Estimates, from a fitted model

Columns: ML-estimated melting temperature [kelvins]; ML-estimated highest optical phonon frequency [cm⁻¹]
TlHS = 530 1865
GeP5 = 830 482
erbium magnesium bromide (ErMg$_{3}$Br$_{9}$) = 900 295
CeOBr$_{2}$ = 1200 449
Ru-Pt compound Ru$_{2}$Pt [Fm-3m] = 2200 226
SmAuSeO$_{5}$ = 1200 855
Li$_{2}$BaGeO$_{4}$ = 1700 776
cesium yttrium oxide (CsYO$_{2}$) [I4$_{1}$/amd] = 2000 450